Predictions of a model fitted to DFT for known or invented materials

film of Na(110) on ScN(001) (rock salt type) | ML-r2SCAN+rVV10 with HSE06 band edges | φBn -0.4 eV
Zn4InFeO7 (P63/mmc), Zn migration by the interstitial mechanism, charge: 2, path: the easiest | ML-r2SCAN on a learned potential's paths | migration energy barrier 0.7 eV
Ru3 Y2 Zn1 (R-3m), pair of Y_Ru and Ru_Y antisite defects, charge: 0 | ML-r²SCAN | defect formation energy E_form of a closely spaced antisite pair 2.3 eV
crystalline Rh3Ti/a-Al2O3 gate stack, interfacial oxygen 7 nm⁻² | ML-r²SCAN (remark: a learned potential made the glass) | rigid work of separation 2.9 J m-2
MoSi2(110)/1L-PtSe2 junction | ML-r2SCAN+rVV10 with HSE06 band edges (remark: this method failed a lab check) | φBn 0.8 eV
amorphous Al33Hf28Zr24Si15 oxynitride with 84% N | ML-r2SCAN+rVV10 (remark: a learned potential made the glass) | Young's modulus E 179 GPa
MgSiO3 (R-3), Ta on O's site | ML-HSE06 (remark: further charges may be stable) | trap level Et − Ev (0/-1) 5.8 eV
Si(110) with an Er2Pt overlayer | ML-r2SCAN with HSE06 band edges (remark: this method failed a lab check; 4f levels left out) | φBn 0.4 eV
Al49N33H18 glass (at.%, ρ = 2.262 g/cm³) | ML-r2SCAN+rVV10 (remark: a learned potential made the glass) | Young's modulus E 187 GPa
Ba3 Nb2 O8 (R-3m) | an ML model of a calculation of effective masses (r2SCAN on HSE06's structure, without spin-orbit coupling) | average effective mass of holes 4 m_e
Ba1 O4 Sr3 (Cmmm), lanthanum incorporated on the strontium sublattice | ML-DD-RSH-CAM (remark: further charges may be stable) | trap level Et − Ev (+1/0) 5.6 eV
Cs3VS4 (Pnma) | ML-r2SCAN+rVV10 | mh 4 m_e